Rough figures, taken from calculations and perturbed at random.

The E_CBM - E(2+/1+) for Ge on Si's site next to a vacancy of C in 4H-SiC (P63mc), according to approximate HSE06 hybrid DFT, is about 1.8 eV.
For the Nb_Zr–v_O center in monoclinic ZrO2 (P2_1/c, no. 14), the approximate HSE06 hybrid DFT E_CBM - E(1+/0) is 1.5 eV.
The short answer is that the approximate HSE06 hybrid DFT E_CBM - E(0/1-) for Al_Si in β-Si3N4 is about 4.9 eV.
For the E_CBM - E(0/1-) of the Mg_Al–Ti_Al center in sapphire (Al2O3), approximate HSE06 hybrid DFT yields 4.10 eV.
The approximate HSE06 hybrid DFT data give the E_CBM - E(2+/1+) for the Al_Y–Al_Y center in cubic Y2O3 (remark: the host may rearrange around Al_Y–Al_Y(+2)) as about 4.48 eV.
For W_Zr in m-ZrO2, the E_CBM - E(1+/0) expected from approximate HSE06 hybrid DFT is 1.5 eV.
The approximate HSE06 hybrid DFT E_CBM - E(3+/2+) for the C_O–In_Ga center in monoclinic Ga2O3 (remark: the host may rearrange around C_O–In_Ga(+2)) is about 2.2 eV.
Approximate HSE06 hybrid DFT predicts the E_CBM - E(1+/0) for Ta_Hf in monoclinic HfO2 (P2_1/c, no. 14) to be 1.21 eV.
